ML-r2SCAN predicts that a-NiSiP (atomic ratio Ni:Si:P = 13:81:6) (remark: a learned potential made the glass) has a mean coordination number ⟨r⟩ of 7.

ML-r2SCAN+rVV10 gives amorphous Si21Ge38Se23Te18 (remark: a learned potential made the glass) a mean coordination number ⟨r⟩ of 3.

ML-r2SCAN+rVV10 predicts that a-SiB3.294N1.588 (2.446 g/cc) (remark: a learned potential made the glass; the potential biases the coordination) has a mean coordination number ⟨r⟩ of 4.

ML-r2SCAN predicts that amorphous W81Si13Ti6 (remark: a learned potential made the glass) has a mean coordination number ⟨r⟩ of 13.

ML-r2SCAN+rVV10 predicts that amorphous Ge23Sb20In57 (remark: a learned potential made the glass) has a mean coordination number ⟨r⟩ of 5.

ML-r2SCAN gives amorphous Fe33B44Co15Si8 (remark: a learned potential made the glass) a mean coordination number ⟨r⟩ of 11.

ML-r2SCAN+rVV10 predicts that a-GeSbTe (atomic ratio Ge:Sb:Te = 10:13:77) (remark: a learned potential made the glass) has a mean coordination number ⟨r⟩ of 3.

ML-r2SCAN predicts that FeAlSi metallic glass (atomic ratio Fe:Al:Si = 92:3:5) (remark: a learned potential made the glass) has a mean coordination number ⟨r⟩ of 13.

ML-r2SCAN predicts that amorphous Co71B26Fe3 (remark: a learned potential made the glass) has a mean coordination number ⟨r⟩ of 12.

ML-r2SCAN gives a-TiZrB (atomic ratio Ti:Zr:B = 15:7:78) (remark: a learned potential made the glass) a mean coordination number ⟨r⟩ of 10.

ML-r2SCAN gives a-BPSe (atomic ratio B:P:Se = 31:30:39) (remark: a learned potential made the glass) a mean coordination number ⟨r⟩ of 3.

ML-r2SCAN+rVV10 predicts that a-HfP (atomic ratio Hf:P = 47:53) (remark: a learned potential made the glass) has a mean coordination number ⟨r⟩ of 9.

ML-r2SCAN+rVV10 gives a-GeSbTeS (atomic ratio Ge:Sb:Te:S = 3:9:43:45) (remark: a learned potential made the glass) a mean coordination number ⟨r⟩ of 2.

ML-r2SCAN+rVV10 gives a-TiSbTeSe (atomic ratio Ti:Sb:Te:Se = 8:11:48:33) (remark: a learned potential made the glass) a mean coordination number ⟨r⟩ of 3.

ML-r2SCAN+rVV10 gives a-GaZrNH (atomic ratio Ga:Zr:N:H = 55:10:7:28, 2.056 g/cc) (remark: a learned potential made the glass; the potential biases the coordination) a mean coordination number ⟨r⟩ of 5.

ML-r2SCAN+rVV10 gives amorphous Ge17Se45Te38 (remark: a learned potential made the glass) a mean coordination number ⟨r⟩ of 2.